Note: every value here is a machine-learned estimate of the named method's result; none was calculated or measured. Some random noise has been added.

[ML-HSE06] The incremental binding energy (separate cluster and interstitial minus the combined complex, all neutral) for an interstitial vanadium atom bound to a monovacancy with two Sb substituted in its first shell in silicon-I is 2.67 eV.
The ML-r²SCAN+rVV10 work of separation (relaxed separated slabs minus the joined interface, per unit area, with the impurity on its preferred side) for Ti₂N(111) coated with Pb(001), with silicon impurities at 1.0e15 cm⁻² at the boundary (remark: this method has passed no lab check, and failed one on pairs that react) is 0.87 J/m².
Property: segregation energy (dopant energy at the best interface site minus that inside the semiconductor); system: interstitial boron at the interface of PtSi on SiGe(110) (remark: an idealized interface); ML-r²SCAN value: -3.2 eV.
In the case of interstitial Hf next to interstitial Ti in wurtzite ZnO (P63mc), the E_b (energy cost of separating the pair) for neutral defects from ML-HSE06 is about -0.13 eV.
ML-r²SCAN predicts the segregation energy (best interface site versus semiconductor bulk, negative values favour pile-up) for a single nitrogen interstitial placed at the Yb-on-Si(001) interface (remark: an idealized interface) to be -2.9 eV.
Within the ML-HSE06 approximation, the capture energy (drop in energy on adding one neutral interstitial to the neutral cluster) for Ge containing the Zn_i defect attached to a complex of one vacancy and four As on adjoining lattice sites takes the value 3.3 eV.
Turning to an interstitial molybdenum atom at the interface that Si(111) forms with WGe₂ (MoSi2 type) (remark: an idealized interface), the ML-r²SCAN segregation energy amounts to -2.2 eV.
According to ML-HSE06, the association energy for neutral defects (positive if bound) for a Cl–W defect pair (ClSi–WSi) in diamond cubic silicon (Fd3̄m) equals 2.6 eV.
